Estimated by a model fitted to DFT

Formula, Theory, Remark, Interfacial work of separation [J/m²]
orthorhombic NbB(001) on trigonal Te(10-10), ML-estimated r2SCAN+rVV10, this method failed a lab check: work of separation, 2.24
I-42d MgGeAs2(001) on Pm-3m Mg3NF3(100), ML-estimated r2SCAN+rVV10, -, 1.04
fcc Ag(110) on tetragonal YB4(100), ML-estimated r2SCAN+rVV10, -, 2.33
Ni(001) bonded to TaN-terminated Ta2N(10−11) (ε-Fe2N structure), ML-estimated r2SCAN+rVV10, "this method has passed no lab check, and failed one on pairs that react", 3.57
orthorhombic V2B3(111) on orthorhombic ScGe(010), ML-estimated r2SCAN+rVV10, -, 2.59
Cmcm ScGe2(010) on Pm-3m PrMg(110), ML-estimated r2SCAN+rVV10, -, 2.4
orthorhombic TiGe2(001) on cubic SrPd2(111), ML-estimated r2SCAN+rVV10, -, 2.11
cubic ScAl3(110) on body-centered tetragonal In(110), ML-estimated r2SCAN+rVV10, -, 1.88
cubic RbAu(100) on pyrite-type RuSe2(100), ML-estimated r2SCAN+rVV10, -, 0.93
hexagonal V2AlC(0001) on hexagonal Sc2O2S(0001), ML-estimated r2SCAN+rVV10, this method failed a lab check: work of separation, 2.02
fcc Ac(111) on cubic La(111), ML-estimated r2SCAN+rVV10, -, 1.59
rhombohedral PtTe(0001) on trigonal Ti6O(10-10), ML-estimated r2SCAN+rVV10, -, 2.74
monoclinic Pt3Si(10-1) on orthorhombic Bi2TeO5(100), ML-estimated r2SCAN+rVV10, this method failed a lab check: work of separation, 0.88
P21/m TaS3(10-2) on I4/mmm Pt2Si(112), ML-estimated r2SCAN+rVV10, -, 0.74
marcasite-type CuSe2(001) on body-centered tetragonal In(101), ML-estimated r2SCAN+rVV10, -, 0.96
R-3m Ba2NF(0001) on F-43m ZnSe(111)B, ML-estimated r2SCAN+rVV10, -, 0.71
cubic LuPd(100) on orthorhombic Sr3GeO(100), ML-estimated r2SCAN+rVV10, this method failed a lab check: work of separation, 1.39
I4/mmm Pa(110) on Pm-3m VRh3(111), ML-estimated r2SCAN+rVV10, -, 4.84
P63/mmc Ti(10-10) on P-6m2 MoP(10-11), ML-estimated r2SCAN+rVV10, -, 4.77
tetragonal Ta2Se(001) on tetragonal MoSi2(001), ML-estimated r2SCAN+rVV10, -, 0.68
orthorhombic Pt2Ge3(100) on cubic LaMg2(111), ML-estimated r2SCAN+rVV10, -, 2.99
hexagonal VB2(10-11) on tetragonal Zr3Te(101), ML-estimated r2SCAN+rVV10, -, 3.12
orthorhombic CaTi2O4(010) on tetragonal Ni3P(101), ML-estimated r2SCAN+rVV10, -, 2.32
P-3m1 Ta2C(10-10) on Fm-3m TbAs(100), ML-estimated r2SCAN+rVV10, -, 2.92
Ga(010) bonded to LaInO3(010) (orthorhombic perovskite structure), ML-estimated r2SCAN+rVV10, this method failed a lab check: a work of adhesion's change between two substrates, 2.53
P6/mmm YCu5(10-10) on Pbam Ru5Si3(010), ML-estimated r2SCAN+rVV10, -, 3.79
Na(110) bonded to Ti-terminated Ti2GaC(0001) (211 MAX structure), ML-estimated r2SCAN+rVV10, "this method has passed no lab check, and failed one on pairs that react", 1.39
hexagonal Mo2GaC(0001) on cubic Rb3AuO(110), ML-estimated r2SCAN+rVV10, this method failed a lab check: work of separation, 0.57
cubic PdCu3(111) on bcc Mo(110), ML-estimated r2SCAN+rVV10, -, 4.13
TiN(001) bonded to B-terminated NbB2(0001) (aluminium diboride structure), ML-estimated r2SCAN+rVV10, "this method has passed no lab check, and failed one on pairs that react", 2.08
Pm-3m SrHg(100) on P-31m BaSb2O6(10-12), ML-estimated r2SCAN+rVV10, this method failed a lab check: work of separation, 2.66
cubic ScNiSb(100) on tetragonal AgGaSe2(101), ML-estimated r2SCAN+rVV10, -, 1.25